Machine-learning estimates, not calculations

wurtzite GaN, sodium interstitial beside a vacant nitrogen site / surrogate HSE06 (remark: shallow levels aren't counted) / energy of the +1/0 transition above the valence band top 2.51 eV